# Output of a DFT surrogate for possibly hypothetical materials (not simulated directly)

At the ML-r²SCAN+rVV10 with HSE06 band edges level, In4Se3(010) on top of BaSe3(001) shows a valence offset (film less substrate) of 1.4 eV.

According to ML-hybrid DFT (HSE06), orthorhombic MgGaAlO4 (Imma) has an estimated band gap of 5.7 eV.

According to ML-r²SCAN+rVV10, melt-quenched amorphous (SnO2)0.84(GeO2)0.16 (remark: a learned potential made the glass) has a Young's modulus of 117 GPa.

At the ML-r²SCAN+U level, monoclinic BaGaUO5 (C2/c) shows an estimated band gap of 2.6 eV.

At the ML-DFT (r2SCAN) level, monoclinic Ca2MgTi4N6 (Cm) shows a phonon-limited resistivity at 300 K of 55 μΩ cm.

At the ML-DFT (r2SCAN) level, monoclinic C14H8N2Se (P21) shows a static dielectric constant of 4.3.

According to ML-r²SCAN+rVV10, V(110)/scheelite-type PbWO4(001) (remark: this method failed a lab check) has a work of separation of 2.3 J/m².

According to ML-r²SCAN+rVV10, melt-quenched amorphous Hf0.76Ti0.24O1.357N0.429 (remark: a learned potential made the glass) has a formation energy of -3.1 eV/atom.

At the ML-hybrid DFT (HSE06) level, interstitial O in PbSeO3 (P21/m) (remark: further charges may be stable) shows a transition level above valence band (0/-1) of 1.4 eV.

According to ML-HSE06 + spin-orbit coupling, In0.4375Ga0.5625Sb/In0.625Ga0.375As0.9375P0.0625 on In0.25Al0.75Sb(001) (remark: this method failed a lab check) has a hole barrier from the first layer into the second of 0.3 eV.

According to ML-hybrid DFT (HSE06), C on Se's site in Bi2Se3 (C2/m) (remark: further charges may be stable) has a transition level above valence band (+1/0) of 0.4 eV.

According to ML-r²SCAN+rVV10, melt-quenched amorphous (ZrO2)0.773(Y2O3)0.227 (remark: a learned potential made the glass) has a density of 5.4 g/cm³.

According to ML-DFT (PBEsol), hexagonal La2MnIrN4 (P63mc) has an estimated band gap of 0.0 eV.

According to ML-r²SCAN+rVV10 with HSE06 band edges, AgAlO2(11-20) covered by FePt(101) (remark: this method failed a lab check) has an electron barrier of 1.0 eV.

At the ML-r²SCAN0 level, monoclinic EuMo2RhO9 (C2/c) shows a formation energy of -2.1 eV per atom.

According to ML-DFT (r2SCAN), paired Pt-on-Si and Si-on-Pt antisites in monoclinic Pt2SiP6 (P21/c) (charge: 0) has an energy to exchange two nearby atoms of 2.4 eV.

According to ML-DFT (r2SCAN), orthorhombic Yb3Al3Si8 (Cmcm) has a bulk modulus of 79 GPa.

At the ML-DFT (r2SCAN) level, a neutral missing osmium atom in tetragonal Ti2Os (I4/mmm) (Os-rich conditions) shows a formation energy of 2.9 eV.

According to ML-r²SCAN+rVV10 with HSE06 band edges, In(101)/scheelite-type SrMoO4(001) has an electron barrier of 0.8 eV.

According to ML-DFT (r2SCAN), the (101) surface of Mg2Si5N8 (P21) (from the bulk band edges) has an ionization energy of 5.8 eV.

According to ML-r²SCAN+rVV10, melt-quenched amorphous Al83Ge6Se11 (remark: a learned potential made the glass) has a formation energy of 0.0 eV/atom.

At the ML-r²SCAN+U level, a monoclinic Ca2V3Ga4IrO18(001) slab (P21/c) shows a surface energy of 0.9 J/m².

According to ML-DFT (r2SCAN), an orthorhombic Ca2VMg(100) slab (Cmcm) has a surface energy of 0.6 J/m².

At the ML-DFT (r2SCAN) level, the (010) surface of Ca4GePdO8 (P21/c) shows a surface energy of 1.2 J/m².